Surrogate-model predictions

[ML-estimated r2SCAN+rVV10] C2/m SrBi2O4(100) on P63/mmc MoSe2(0001): work of interfacial separation = 0.27 J/m^2